cubic YH2 (111)/monoclinic LaTaO4 (001) interface | ML-r²SCAN+rVV10 with HSE06 band edges (remark: this method failed a lab check) | n-type Schottky barrier 0.54 eV
non-crystalline Zn0.42Hf0.32Zr0.26O1.58 | ML-DFT-r2SCAN (remark: a learned potential made the glass) | low-frequency dielectric constant 18.9
Y in the Ni matrix (T = 800 K) | ML-DFT-r2SCAN | grain boundary segregation free energy -1.67 eV
Nb2Co4As2Ru3 [P-4m2, tetragonal] | ML-r²SCAN+rVV10 | B_0 228 GPa
Ag6UO6 [R-3m], Ag and U on each other's sites, charge: 0 | ML-DFT-r2SCAN | total energy change on exchanging the positions of two nearby atoms 4.36 eV
Sc6AuZn3 intermetallic [P21/m, monoclinic], (10-2) slab | ML-DFT-r2SCAN | r²SCAN adsorption energy of O -3.79 eV
Co (0001) bonded to C54-type TiSi2 (111) | ML-r²SCAN+rVV10 (remark: this method failed a lab check) | ideal work of separation (W_sep) 3.62 J/m²
Cs4Na2As3P3O18 [P-1] | ML-DFT-r2SCAN | shear modulus of elasticity 11.3 GPa
EuCuScSeS2 [Cmcm, orthorhombic] | ML-DFT-r2SCAN | B_0 65 GPa
amorphous Sn59Zn18In15Ga8 oxide | ML-r²SCAN+rVV10 (remark: a learned potential made the glass) | modulus of elasticity 121 GPa
calcium rhodium silver carbide (Ca2RhAgC) [P4/mmm, tetragonal], (110) slab | ML-BEEF-vdW, on RPBE's structures | E_ads of OH (BEEF-vdW) -1.81 eV
CaSn0.25Ti0.75O3/SrHf0.25Sn0.75O3 on PbHf0.25Ti0.75O3(001) | an ML model of a dielectric-dependent hybrid+SOC (remark: this method failed a lab check) | valence-band offset (CaSn0.25Ti0.75O3 minus SrHf0.25Sn0.75O3) 0.56 eV